A fitted model's guesses for known or invented materials.

With ML-r2SCAN, we obtain for orthorhombic Hf2O5Sn in Pnma, orthorhombic a static dielectric constant ε_0 of 26.5. With ML-r2SCAN, we obtain for trigonal BaMgO12P4 in P-3m1, trigonal a formation energy from the elements of -2.67 eV per atom. Calculations on tetragonal F8Mn3Zn in I-42m, tetragonal with ML-r2SCAN+U yield a hole effective mass of 11.1 m₀. With ML-PBEsol+SOC, we obtain for monoclinic KS4Th2 in P21/m, monoclinic an electrical resistivity at 300 K of 108 μΩ cm. Calculations on Li4FeSnO6 in R-3 with ML-HSE06 yield an optical permittivity ε_opt of 4.54. With ML-r2SCAN+rVV10, we obtain for Cu(110)/1L ZrSe3 a work of separation without relaxation of 1.60 J/m². Calculations on K3ErBr6 in P21/c with ML-r2SCAN yield a formation energy from the elements of -2.07 eV per atom. With ML-r2SCAN+rVV10 with HSE06 band edges, we obtain for tetragonal IrO2(100) deposited on cubic RbI(100) (remark: this method failed a lab check) a Φ_Bn of 2.15 eV.